Surrogate-model predictions

surrogate r2SCAN+rVV10 predicts that Pm-3m VIr3(111) on Fm-3m Ag(100) has an interfacial work of separation of 3 J/m².
surrogate r2SCAN+rVV10 predicts that RuB2(001) on a Ba3P2O8(0001) substrate (remark: this method failed a lab check: work of separation) has an interfacial work of separation of 1.4 J/m².
surrogate r2SCAN+rVV10 predicts that Ce(111) on TiSi-ended Ti5Si3(0001) (Mn5Si3 structure) (remark: this method has passed no lab check, and failed one on pairs that react) has an interfacial work of separation of 2.7 J/m².
surrogate r2SCAN+rVV10 gives Nb4O5(201) on a MgF2(110) substrate (remark: this method failed a lab check: work of separation) an interfacial work of separation of 0.9 J/m².
surrogate r2SCAN+rVV10 predicts that Im-3m Cr(110) on Fm-3m SnTe(100) (remark: this method failed a lab check: work of separation) has an interfacial work of separation of 2.3 J/m².
surrogate r2SCAN+rVV10 gives Cr2AlC(0001) on a PdAs2(100) substrate an interfacial work of separation of 3.5 J/m².
surrogate r2SCAN+rVV10 predicts that PdCoO2(01-12) on a Cu2HgGeS4(110) substrate (remark: this method failed a lab check: work of separation) has an interfacial work of separation of 0.9 J/m².
surrogate r2SCAN+rVV10 predicts that Cmc21 MoP2(010) on R-3c Al2O3(01-12) (remark: this method failed a lab check: work of separation) has an interfacial work of separation of 0.7 J/m².
surrogate r2SCAN+rVV10 gives BaTe3(001) on a SrHfO3(010) substrate an interfacial work of separation of 0.4 J/m².
surrogate r2SCAN+rVV10 gives Pm-3m ErMg(100) on Pa-3 PtAs2(100) (remark: this method failed a lab check: work of separation) an interfacial work of separation of 3.2 J/m².
surrogate r2SCAN+rVV10 predicts that TiW(100) [bcc (100)] on a Zr2Si(001) substrate has an interfacial work of separation of 4.4 J/m².
surrogate r2SCAN+rVV10 predicts that Ni3C(10-14) on a KCl(100) substrate (remark: this method failed a lab check: work of separation) has an interfacial work of separation of 0.7 J/m².